A fitted model's guesses.

Ca-V-Pd compound CaVPd2 (space group P4/mmm, tetragonal)
functional: ML-r²SCAN
worst-axis ρ_0λ: 25.0 ×10⁻¹⁶ Ω m²

Ge5SbTe4 (space group I4/mmm, tetragonal)
functional: ML-r2SCAN+rVV10
worst-axis ρ_0λ: 45.0 ×10⁻¹⁶ Ω m²

Hf-Ru-Sn compound HfRuSn (space group P63/mmc, hexagonal)
functional: ML-r²SCAN
worst-axis ρ_0λ: 15.5 ×10⁻¹⁶ Ω m²

Sn-Cu-In compound Sn2CuIn (space group P21/m, monoclinic)
functional: ML-r²SCAN
worst-axis ρ_0λ: 14.8 ×10⁻¹⁶ Ω m²

Fe-Ir-Pd compound Fe2Ir13Pd13 (space group Immm, orthorhombic)
functional: ML-r²SCAN
worst-axis ρ_0λ: 17.0 ×10⁻¹⁶ Ω m²

zirconium aluminum germanide (Zr4AlGe) (space group P4/mcc, tetragonal)
functional: ML-r²SCAN
worst-axis ρ_0λ: 19.3 ×10⁻¹⁶ Ω m²

Hf5Ge2Sb2 (space group Cmce, orthorhombic)
functional: ML-r²SCAN
worst-axis ρ_0λ: 41.1 ×10⁻¹⁶ Ω m²

AgAu2P4 (space group I4/mmm)
functional: ML-r²SCAN
worst-axis ρ_0λ: 26.6 ×10⁻¹⁶ Ω m²